Surrogate-model predictions

Compound & Method & Remark & Work of separation W_sep [J/m²] \\
\hline
bcc Cr (100)/B32 LiGa (100) junction & ML-estimated r²SCAN+rVV10 & - & 3 \\
P-3m1 Ti2O(01-11) on Im-3m Mo(110) & ML-estimated r²SCAN+rVV10 & - & 3.9 \\
orthorhombic AlGaN2 (110) [wurtzite (10-10)]/orthorhombic Ag2GeS3 (100) junction & ML-estimated r²SCAN+rVV10 & - & 0.7 \\
Pt(001) on B-ended MgB2(0001) (aluminium diboride structure) & ML-estimated r²SCAN+rVV10 & this method has passed no lab check, and failed one on pairs that react & 4.9 \\